Output of a DFT surrogate

Se58Ge23Sb14Ga5 glass
functional: ML-HSE
remark: a learned potential made the glass
estimated energy gap excluding band tails: 2.02 eV

Ca3Al2F12 (Pnnm), manganese atom occupying an aluminum lattice site (MnAl), at the chemical potential limit most favorable to the defect
functional: ML-r2SCAN with HSE06 band edges
remark: further charges may be stable
defect formation energy at mid-gap: -0.11 eV

lanthanum vanadate (LaVO4) (P6_222)
functional: ML-r²SCAN
m_h: 4.3 m_0

Ti (Pm-3n), dilute Ca solute
functional: ML-r²SCAN
solution enthalpy referenced to the pure solute element: 2.08 eV